At the ML-r2SCAN level, hafnium in tungsten at 500 K shows an intergranular segregation free energy of -0.7 eV.
At the ML-r2SCAN level, Sn solute in hcp Co at 600 K shows an intergranular segregation free energy of -0.6 eV.
According to ML-r2SCAN, tellurium in rhodium at 600 K has an intergranular segregation free energy of -0.9 eV.
At the ML-r2SCAN level, arsenic in nickel at 550 K shows an intergranular segregation free energy of -0.6 eV.
According to ML-r2SCAN, Cl in Al at 800 K has an intergranular segregation free energy of -1.4 eV.
According to ML-r2SCAN, boron in iridium at 450 K has an intergranular segregation free energy of -1.7 eV.
According to ML-r2SCAN, vanadium in cobalt at 650 K has an intergranular segregation free energy of -0.2 eV.
According to ML-r2SCAN, Pb in Rh at 900 K has an intergranular segregation free energy of -0.9 eV.
According to ML-r2SCAN, bismuth in copper at 450 K has an intergranular segregation free energy of -1.0 eV.
At the ML-r2SCAN level, Cl in Al at 500 K shows an intergranular segregation free energy of -1.4 eV.
According to ML-r2SCAN, titanium in copper at 400 K has an intergranular segregation free energy of -0.5 eV.
According to ML-r2SCAN, strontium in platinum at 550 K has an intergranular segregation free energy of -1.5 eV.
According to ML-r2SCAN, fluorine in titanium at 500 K has an intergranular segregation free energy of -0.2 eV.
According to ML-r2SCAN, bismuth in palladium at 400 K has an intergranular segregation free energy of -0.5 eV.
At the ML-r2SCAN level, Os in Ni at 850 K shows an intergranular segregation free energy of -0.2 eV.
According to ML-r2SCAN, iridium in titanium at 850 K has an intergranular segregation free energy of -0.5 eV.
According to ML-r2SCAN, B in Rh at 400 K has an intergranular segregation free energy of -1.2 eV.
At the ML-r2SCAN level, selenium in rhodium at 550 K shows an intergranular segregation free energy of -1.1 eV.
According to ML-r2SCAN, rhenium in aluminum at 400 K has an intergranular segregation free energy of -0.3 eV.
According to ML-r2SCAN, chromium in ruthenium at 400 K has an intergranular segregation free energy of -0.2 eV.
At the ML-r2SCAN level, iridium in platinum at 400 K shows an intergranular segregation free energy of 0.0 eV.
According to ML-r2SCAN, yttrium in aluminum at 900 K has an intergranular segregation free energy of -0.9 eV.
At the ML-r2SCAN level, Hf in Ni at 550 K shows an intergranular segregation free energy of -0.9 eV.
At the ML-r2SCAN level, zirconium in ruthenium at 650 K shows an intergranular segregation free energy of -0.6 eV.